Please note that all values here are machine-learned estimates of the indicated method's results, not actual calculations or measurements. Some random noise has been added.

In the case of substitutional Sb located at the Si (111)/Hf3Si2 (U3Si2 type) boundary (remark: an idealized interface), the minimum segregation energy (interface minus semiconductor interior, at the most favourable site) from surrogate DFT-r2SCAN is -1.0 eV.
In this work, the binding energy (neutral defects, positive means attraction) for a Li–Li defect pair (Liᵢ–Liᵢ) in α-germanium at the surrogate DFT-HSE06 level is about 0.79 eV.
For the pair binding energy for neutral pair from neutral constituents (> 0 is attractive) for Sr on Al's site next to interstitial Nb in zinc-blende AlAs (F-43m), the surrogate DFT-HSE06 value is 2.81 eV.
The short answer is that the surrogate DFT-HSE06 complex binding energy (positive if bound) for neutral defects for a defect pair of gold in an interstitial position and ruthenium in an interstitial position in tetragonal strontium titanium oxide (#140) is about 2.5 eV.
The short answer is that the surrogate DFT-HSE06 complex binding energy (neutral defects, > 0 is attractive) for a complex of O-site As and O-site P in rutile GeO2 (P4_2/mnm, no. 136) is 0.98 eV.
Property: best-site segregation energy (interface minus semiconductor interior); system: a single Ti interstitial at the interface that Si (100) forms with Ga0.7La0.3O1.5 (remark: an idealized interface; a learned potential made the glass); surrogate DFT-r2SCAN value: -2.4 eV.
The entry for NiAl (110)/WB (112) (α-MoB structure) with S at a dose of 5.2e14 cm^-2 between film and substrate (remark: not checked against measurements) records the surrogate DFT-r2SCAN work of separation as about 0.9 J/m^2.
Checked the surrogate DFT-HSE06 incremental interstitial binding energy for an extra Cr atom between lattice sites held at a complex of one vacancy and one Al on adjoining lattice sites in elemental silicon (remark: all defects neutral) and got about 2.4 eV.
If you need the work of separation for an overlayer of Na (110) on ZrO2 (111) (baddeleyite structure) with 1.62 ML of B at the buried interface (remark: this method failed a lab check: a work of adhesion's change between two substrates), surrogate r2SCAN+rVV10 gives about 0.65 J/m^2.
Checked the surrogate DFT-HSE06 interstitial binding energy (relative to the existing neutral cluster and a distant neutral interstitial, positive if bound) for the vanadium interstitial bound to a vacant site bordered by four Bi in substitutional positions in diamond cubic silicon and got 1.0 eV.
[surrogate DFT-HSE06] The binding energy Eb (positive = bound) for neutral defects for the Nb-Sb pair (NbSn–SbO) in rutile SnO₂ is 0.17 eV.
The surrogate DFT-HSE06 data give the Eb for neutral defects (isolated defects minus complex) for interstitial W adjacent to interstitial Co in tetragonal stannous oxide as 0.8 eV.
For Ga on a host lattice site at the plane of contact between Pt2Si (ThH2 type) and Si (110) (remark: an idealized interface), the surrogate DFT-r2SCAN segregation energy (minimum dopant energy over interface sites minus its energy within the semiconductor) is about -0.6 eV.
Question: For the dopant-decorated vacancy C4V in elemental silicon-I with a single Hf interstitial attached (remark: all defects neutral), what is the incremental interstitial binding energy in surrogate DFT-HSE06? Answer: 5.6 eV.
